Estimated by a model fitted to DFT

1. 4H-SiC [P63mc], Mo on Si's site next to interstitial N: ML-HSE06 binding energy (positive if they attract) (Fermi level at the valence band's top) -0.27 eV
2. silicon, Pt–Fe complex (Pt_{Si}–Feᵢ): estimated HSE06 binding energy (positive if they attract) (Pt_Si(0) + Fe_i(+1) → Pt_Si–Fe_i(+1)) 0.71 eV